Estimated by a model fitted to DFT

When a nearest-neighbor pair of an extra, interstitial sodium atom and carbon replacing a hafnium atom in baddeleyite-type HfO2 is calculated with surrogate HSE06, the binding energy (positive if they attract) (Fermi level at the conduction band's bottom) is 2.58 eV.